Estimated by a model fitted to DFT

| Formula | Theory | Remark | Ideal work of separation [J m-2] |
|---|---|---|---|
| Fddd TiSi2 (111) grown on P-62m Pd2Si (10-10) | estimated r²SCAN+rVV10 | - | 3 |
| P-6m2 ZrTe(10-10) on P-3m1 MgO2H2(0001) | estimated r²SCAN+rVV10 | this method failed a lab check: work of separation | 0.3 |
| Fm-3m Ag(100) on P6/mmm AlB2(10-11) | estimated r²SCAN+rVV10 | - | 1.9 |
| Cmmm BiTi8O7(010) on Fm-3m Rh2P(100) | estimated r²SCAN+rVV10 | - | 3.4 |
| P63mc ZnO(11-20) on R-3 CaPtF6(01-12) | estimated r²SCAN+rVV10 | - | 1 |
| Im-3m Li(110) on P6/mmm TiB2(10-12) | estimated r²SCAN+rVV10 | - | 2.8 |
| Pd(001) on Y-ended YB2(11−21) (aluminium diboride structure) | estimated r²SCAN+rVV10 | this method has passed no lab check, and failed one on pairs that react | 3.7 |
| I4/mmm TiGa3 (001) grown on Im-3m Li (100) | estimated r²SCAN+rVV10 | - | 2.1 |